Neural-network predictions for known or invented materials:

ML-r2SCAN run on Rh2O3 (space group Pnnm), (010) surface finished: ionization potential = 5.54 eV
ML-DD-r²SCANH with spin-orbit coupling run on Fr2HgCl4 (space group No. 18) finished: estimated band gap = 5.66 eV
ML-r2SCAN run on CuRhGeS4 (space group No. 74) finished: formation energy = -0.54 eV/atom
ML-r2SCAN run on amorphous Hf66Al23Sr11 oxynitride with 46% N (remark: a learned potential made the glass) finished: static dielectric constant = 18.9